Every entry in this file is a machine-learned estimate of what the listed functional would return, not a calculated or measured result. Some random noise has been added.

The predicted segregation energy (energy change on moving the dopant from inside the semiconductor to its most stable interface site) for Zn at a site normally held by Ge where YRh5 meets Ge(111) (remark: an idealized interface), using ML-estimated r2SCAN, is about -0.7 eV.
Within ML-estimated r2SCAN, the interface segregation energy (lowest-energy interface site minus semiconductor bulk site) for an extra O atom between lattice sites at the plane of contact between NiAs (NiAs type) and SiGe(001) (remark: an idealized interface) comes to -1.04 eV.
Checked the ML-estimated r2SCAN segregation energy (best interface site versus semiconductor bulk, negative values favour pile-up) for an interface between LaSn3 and Si(001) containing the Al interstitial (remark: an idealized interface) and got about -2.5 eV.
Result for Ni3Ge (Cu3Au type) on Si(110) with substitutional N on the Si site at the interface (remark: an idealized interface), ML-estimated r2SCAN level, best-site segregation energy: -2.7 eV.
Question: For substitutional Zn sitting between the FeGe film and the Ge(001) surface (remark: an idealized interface), what is the bulk-to-interface segregation energy in ML-estimated r2SCAN? Answer: about -0.9 eV.
[ML-estimated r2SCAN] The minimum segregation energy (interface minus semiconductor interior, at the most favourable site) for the Zn_i defect at the SiGe(001) face beneath a layer of YGa2 (remark: an idealized interface) is -1.1 eV.
The segregation energy (negative when the best interface site is more stable than a site inside the semiconductor) for the Y3Si5/SiGe(110) heterointerface hosting S occupying one Si site (remark: an idealized interface), according to ML-estimated r2SCAN, is -3.4 eV.
Result for Zr on Si(111) with the Mn_i defect at the interface (remark: an idealized interface), ML-estimated r2SCAN level, bulk-to-interface transfer energy (dopant energy at the best interface site minus that in the semiconductor): about -2.97 eV.
We report the ML-estimated r2SCAN bulk-to-interface transfer energy (dopant energy at the best interface site minus that in the semiconductor) for an extra Sc atom between lattice sites placed at the Mo-on-SiGe(110) interface (remark: an idealized interface) as about -2.48 eV.
ML-estimated r2SCAN interfacial segregation energy for the Hf5Ge3 (Mn5Si3 type)/Si(001) heterointerface hosting an interstitial Ni atom (remark: an idealized interface): -1.8 eV.
For interstitial Hf where Zr2Ni meets SiGe(001) (remark: an idealized interface), the interface segregation energy (referenced to the dopant inside the semiconductor, negative if the best interface site attracts it) at the ML-estimated r2SCAN level of theory is -1.8 eV.
Density functional theory with ML-estimated r2SCAN puts the interfacial segregation energy for a substitutional S atom at the buried interface of Sc (hcp)-covered Ge(111) (remark: an idealized interface) at about -4.1 eV.
For a system consisting of a single S interstitial at the Si(001) face beneath a layer of Er (remark: an idealized interface), the ML-estimated r2SCAN segregation energy (dopant energy at the best interface site minus that inside the semiconductor) is -7.1 eV.
If you need the energy of segregation (dopant at the optimal interface site minus dopant in the semiconductor) for substitutional Te on the Ge site at the boundary between Ge(110) and a film of Li (remark: an idealized interface), ML-estimated r2SCAN gives -2.00 eV.
Evaluating the segregation energy per atom (most stable interface position minus a position inside the semiconductor) for the Au (fcc)/SiGe(110) interface with an interstitial S atom (remark: an idealized interface) with ML-estimated r2SCAN gives about -2.46 eV.
With exchange and correlation described by ML-estimated r2SCAN, the interfacial dopant segregation energy for a single Be atom replacing Si at the interface of Si(001) with an overlayer of amorphous La0.8Si0.2O1.6 (remark: an idealized interface; a learned potential made the glass) is about -1.4 eV.
